Learned estimates of DFT results for possibly hypothetical materials (not simulated directly).

When rhombohedral Co3 Ga1 [R-3m, No. 166] is calculated with ML-r²SCAN, the Drude plasma energy ħΩ_p is 6.41 eV.
We ran ML-r2SCAN+U on cubic Cu6 Ir1 O8 [Fm-3m, No. 225] and found that its Drude plasma energy ħΩ_p is 0.82 eV.
We ran ML-r2SCAN+rVV10 on monoclinic Bi1 Cu1 Sb2 [C2/m, No. 12] and found that its Drude plasma energy ħΩ_p is 6.61 eV.
We ran ML-r²SCAN on tetragonal ordered Zr2.4Ti0.6Ta3Al2 [P4/mmm, No. 123] and found that its Drude plasma energy ħΩ_p is 2.75 eV.
We ran ML-r²SCAN on hexagonal B1 Ni2 Sc1 [P6222, No. 180] and found that its Drude plasma energy ħΩ_p is 1.37 eV.
When tetragonal Al1 Cu1 Si2 [I4/mmm, No. 139] is calculated with ML-r²SCAN, the plasma energy ħω_p (r2SCAN) is 6.07 eV.
When monoclinic Al4 Pd1 Zn1 [P21/m, No. 11] is calculated with ML-r²SCAN, the Drude plasma energy ħΩ_p is 5.85 eV.
We ran ML-r²SCAN on rhombohedral Ca2 Co1 Ga1 Zn6 [R-3m, No. 166] and found that its Drude plasma energy ħΩ_p is 2.76 eV.
We ran ML-r²SCAN on Ba3IrTe5 [P63/mcm] and found that its Drude plasma energy ħΩ_p is 2.59 eV.
We ran ML-r²SCAN on cubic Os1 Pt1 Sc2 [Fm-3m, No. 225] and found that its Drude plasma energy ħΩ_p is 3.73 eV.
We ran ML-r²SCAN on tetragonal Co1 Cu1 Ga2 Ir2 Ti2 [P-4m2, No. 115] and found that its Drude plasma energy ħΩ_p is 3.21 eV.
We ran ML-r²SCAN on orthorhombic Ac1 Cu1 Rh2 Zn2 [Cmmm, No. 65] and found that its plasma energy ħω_p (r2SCAN) is 4.10 eV.